Calculated results with some random noise added

* HfO2 in Pca21, La on Hf's site: approximate HSE06 (remark: the host may rearrange around La_Hf(+1); the host may rearrange around La_Hf(+2)) transition level above valence band (+2/+1) 0.32 eV